Neural-network predictions for possibly hypothetical materials (not calculations).

## La3Ga4Ge4 in P2/m, (10-1) surface
ML-r2SCAN+rVV10 results
vacuum work function: 3.74 eV

## Cmc21 Si2N2O(110) on P-4m2 InGaP2(100) [zincblende (110)]
ML-r2SCAN+rVV10 with HSE06 band edges results
hole barrier from Si₂N₂O into InGaP₂: -1.70 eV

## Hf₆CuN₄ in Cmcm
ML-r2SCAN meta-GGA results
rigidity modulus: 129 GPa

## amorphous Ta₂₅.₈Y₃.₉O₇₀.₃
ML-r2SCAN meta-GGA results
remark: a learned potential made the glass
low-frequency dielectric constant: 18.7

## β-BaCu₄S₃(010)/tetragonal BaTiO₃(100) junction
ML-r2SCAN+rVV10 with HSE06 band edges results
hole barrier from BaCu₄S₃ into BaTiO₃: 2.69 eV

## amorphous indium-germanium-silicon (13 at.% In, 15 at.% Ge and 72 at.% Si)
ML-r2SCAN with HSE06's shift results
remark: a learned potential made the glass; this method failed a lab check
predicted Tauc gap: 0.93 eV

## Al₄SeS₅ (021) in Pmmn
ML-r2SCAN meta-GGA results
E_vac − E_VBM: 6.48 eV

## Li2In2PoS3 in C2, interstitial Pd
an ML model of the study of a defect (r2SCAN, against HSE06's band edges) results
remark: further charges may be stable
energy of formation of the defect with the Fermi energy at the gap centre, in the growth limit that favours it: 1.41 eV

## Os(0001) on SiC(110) (zinc blende structure)
ML-r2SCAN+rVV10 results
remark: this method failed a lab check
ideal work of separation (W_sep): 4.00 J/m²

## HfNiSr₂O₆ in Fm-3m
ML-r2SCAN+U results
rigidity modulus: 109 GPa

## amorphous Sn₁₉.₇In₆.₂Zn₆.₂Hf₄.₄O₆₃.₆
ML-r2SCAN+rVV10 results
remark: a learned potential made the glass
density: 6.92 g/cm3

## interface of Al₀.₇₅Ga₀.₂₅As₀.₃₇₅P₀.₆₂₅ with Zn₀.₆₂₅Mg₀.₃₇₅Se, pseudomorphic on InAs₀.₄₃₇₅P₀.₅₆₂₅(110)
ML-HSE06 + SOC results
remark: this method failed a lab check
hole barrier from Al₀.₇₅Ga₀.₂₅As₀.₃₇₅P₀.₆₂₅ into Zn₀.₆₂₅Mg₀.₃₇₅Se: 0.86 eV

## In0.125Al0.875As/AlAs on GaAs(110)
ML-HSE06 + SOC results
remark: this method failed a lab check
hole barrier from In₀.₁₂₅Al₀.₈₇₅As into AlAs: 0.15 eV

## c-BN(001) with a Hf₂Ni overlayer
ML-r2SCAN with HSE06 band edges results
remark: this method failed a lab check
n-type SBH: 3.29 eV

## amorphous Si0.8Nb0.2O2.1 on InGaAs2
ML-r2SCAN with hybrid band edges results
remark: a learned potential made the glass; this method failed a lab check
conduction band offset (Si₀.₈Nb₀.₂O₂.₁ relative to InGaAs₂): 2.99 eV

## Be₅Te₄O in Imm2
ML-r2SCAN+rVV10 results
effective mass of holes: 0.42 m₀

## SrC₂ in Cmce
ML-r2SCAN meta-GGA results
optical permittivity ε_opt: 3.59

## CsCl-type ThTe(110) deposited on hexagonal SrCuAs(11-20)
ML-r2SCAN+rVV10 with HSE06 band edges results
remark: this method failed a lab check
n-type SBH: 0.30 eV

## cubic Sc₄C₃(100)/cubic BP(100) junction
ML-r2SCAN+rVV10 with HSE06 band edges results
hole barrier from Sc₄C₃ into BP: 0.77 eV

## amorphous SiO2/HfO2 with an oxide layer of 75% Gd and 25% Sn
ML-r2SCAN meta-GGA results
remark: a learned potential made the glass; this method failed a lab check; the HfO2 is largely crystalline
Vth shift: -0.359 V

## WMgLi₆Ba₂O₁₀ (331) in Fm-3m
ML-r2SCAN+rVV10 results
surface energy γ: 0.82 J/m²

## GaPMoO6 in P42nm
ML-r2SCAN+U results
effective mass of holes: 5.1 m₀

## Ni₂FeGe₃ in Pnma
ML-r2SCAN meta-GGA results
predicted energy gap: 0.00 eV

## PtSnO₂ in R-3m, interstitial O (Oᵢ) diffusion, path: the easiest
ML-r2SCAN+U on a learned potential's paths results
diffusion energy barrier: 1.25 eV